Estimates for ideal, clean interfaces

* δ-Ni2Si(001) grown on rhombohedral CaMgC2O6(21-34): ML-estimated r²SCAN+rVV10 (remark: this method failed a lab check: work of separation) interface separation energy 0.73 J/m²
* hexagonal Nb4AlC3(0001) grown on rhombohedral TlErS2(0001): ML-estimated r²SCAN+rVV10 (remark: this method failed a lab check: work of separation) interface separation energy 1.13 J/m²
* Fm-3m Ca(111) on Fd-3m LiGa(111): ML-estimated r²SCAN+rVV10 interface separation energy 1.06 J/m²